Output of a DFT surrogate (not first-principles results):

1. InAl2N3 (P4_2/mnm, tetragonal), neutral V_{N} center, N-rich chemical potentials: ML-r2SCAN meta-GGA formation energy 3.27 eV
2. BiMn2(PO4)2·2H2O (P1, triclinic), neutral V_{O} center, O-rich chemical potentials: ML-r2SCAN+U formation energy 3.99 eV
3. Hg2TeO4 (C2/c, monoclinic), neutral V_{Te} center, Te-rich chemical potentials: ML-r2SCAN meta-GGA formation energy 7.63 eV
4. ZrMn2Te2O10 (C2, monoclinic), neutral V_{O} center, O-rich chemical potentials: ML-r2SCAN meta-GGA formation energy 2.05 eV
5. Sc2Ge (P4/nmm, tetragonal), neutral V_{Sc} center, Sc-rich chemical potentials: ML-r2SCAN meta-GGA formation energy 1.60 eV
6. GeMn3 (Pm-3m, cubic), neutral V_{Ge} center, Ge-rich chemical potentials: ML-r2SCAN meta-GGA formation energy 2.25 eV
7. LaScZn2 (Immm, orthorhombic), neutral V_{La} center, La-rich chemical potentials: ML-r2SCAN meta-GGA formation energy 2.20 eV
8. Hf9Ti2Nb6Ge2 (P4/mbm, tetragonal), neutral V_{Nb} center, Nb-rich chemical potentials: ML-r2SCAN meta-GGA formation energy 1.87 eV